At the ML-r²SCAN level, As1 Au4 P4 Sb1 Si2 (Pnma) shows a ħω_p of 1.64 eV.
According to ML-r²SCAN, Cu1 Nb7 Sn8 Ta8 (P2/m) has a ħω_p of 2.44 eV.
At the ML-r²SCAN level, Cu1 Ta1 Ti1 (Cmme) shows a ħω_p of 4.60 eV.
According to ML-r2SCAN+rVV10, Ti6Cu3Ag3Sb8 (Pmm2) has a ħω_p of 2.23 eV.
At the ML-r²SCAN level, Rh1 Ta4 V3 (P4/mmm) shows a ħω_p of 4.51 eV.
At the ML-r²SCAN level, Ge2 Mg1 Tb3 (Cmmm) shows an unscreened plasma frequency ω_p from the r²SCAN functional of 2.63 eV.
According to ML-r²SCAN, Ir1 Ru4 Sc5 (P4/mmm) has a ħω_p of 6.54 eV.
According to ML-r²SCAN, Cr1 Ni5 Zn4 (P4/mmm) has a ħω_p of 3.84 eV.
According to ML-r²SCAN, Al1 Fe2 Ge1 Ni2 Rh2 (P3m1) has a ħω_p of 4.30 eV.
According to ML-r²SCAN, La6Y10AlPt3 (I4mm) has a ħω_p of 1.86 eV.
According to ML-r²SCAN, Au4 Hf5 Ti4 (Pmc2_1) has a ħω_p of 1.86 eV.
According to ML-r²SCAN, Au1 Ca1 Ni1 Y1 (I-4m2) has a ħω_p of 4.40 eV.
According to ML-r²SCAN, In1 Pd6 V1 (P4/mmm) has a ħω_p of 3.08 eV.
At the ML-r²SCAN level, Ba4 Ga7 Ta7 Zn2 (P2_1/m) shows a ħω_p of 1.91 eV.
According to ML-r²SCAN, Fe1 Mn1 Ti2 (Fm-3m) has a ħω_p of 5.17 eV.
At the ML-r²SCAN level, FeGa5 (I4/mcm) shows a ħω_p of 3.02 eV.
According to ML-r2SCAN+rVV10, S2 Ta17 (I4/mmm) has a ħω_p of 3.71 eV.
According to ML-r²SCAN, In3 Mg1 Sc5 (P6_3/mcm) has a ħω_p of 2.15 eV.
At the ML-r²SCAN level, As1 Br3 P2 Ti18 (R-3m) shows a ħω_p of 1.70 eV.
According to ML-r²SCAN, C2 Fe1 Nb4 (Cmcm) has a ħω_p of 2.63 eV.
At the ML-r²SCAN level, Ge2 Mg1 Ni7 Sn5 Y2 (P4/nmm) shows a ħω_p of 4.32 eV.
At the ML-r2SCAN+rVV10 level, Ag2HgGeTe4 (P-42c) shows a ħω_p of 0.40 eV.
According to ML-r²SCAN, ScZn17Al (R3m) has a ħω_p of 4.56 eV.
According to ML-r²SCAN, Pt1 Sb2 Zn1 (P-3m1) has a ħω_p of 5.93 eV.
According to ML-r²SCAN, Ag4 Pd2 Zn5 Zr4 (P4/nmm) has a ħω_p of 3.52 eV.
At the ML-r²SCAN level, Al1 Ni1 Pt2 (P4/ncc) shows a ħω_p of 4.03 eV.
At the ML-r²SCAN level, Cu2 Ge4 La1 Ni5 Rh1 (Pnma) shows a ħω_p of 3.06 eV.
At the ML-r²SCAN level, Ag3 Co6 Cu1 La3 Rh3 (C2/m) shows a ħω_p of 2.63 eV.
At the ML-r²SCAN level, Ca2Ir3Rh2 (R-3m) shows a ħω_p of 3.62 eV.
According to ML-r²SCAN, Bi3 Ni18 O1 S20 Zr18 (Cmmm) has a ħω_p of 1.70 eV.
According to ML-r²SCAN, Ca1 Co2 (C2/m) has a ħω_p of 3.37 eV.
At the ML-r²SCAN level, LaPtAu4 (R3m) shows a ħω_p of 3.99 eV.